Fm-3m Ir(111) on P-3m1 SrMg2Bi2(0001) by ML-r²SCAN+rVV10 with HSE06 band edges (remark: this method failed a lab check) => n-type Schottky barrier 0.31 eV
Al(100)/Cu₂MgSiSe₄(010) interface by ML-r²SCAN+rVV10 with HSE06 band edges (remark: this method failed a lab check) => n-type Schottky barrier 0.84 eV
ZrTe₂(0001)/KNO₃(112̄0) interface by ML-r²SCAN+rVV10 with HSE06 band edges (remark: this method failed a lab check) => n-type Schottky barrier 2.41 eV
P-3m1 TiSe2(0001) on Pnma MoO3(100) by ML-r²SCAN+rVV10 with HSE06 band edges (remark: this method failed a lab check) => n-type Schottky barrier 0.38 eV
TiRu(110)/As₂S₃(010) interface by ML-r²SCAN+rVV10 with HSE06 band edges (remark: this method failed a lab check) => n-type Schottky barrier 1.49 eV
LiGa(100)/HfPdSn(110) interface by ML-r²SCAN+rVV10 with HSE06 band edges (remark: this method failed a lab check) => n-type Schottky barrier 0.17 eV
Ta₃B₂(100)/NaCl(100) interface by ML-r²SCAN+rVV10 with HSE06 band edges (remark: this method failed a lab check) => n-type Schottky barrier 1.47 eV
Pd₄S(100)/CdGeAs₂(101) interface by ML-r²SCAN+rVV10 with HSE06 band edges (remark: this method failed a lab check) => n-type Schottky barrier 0.23 eV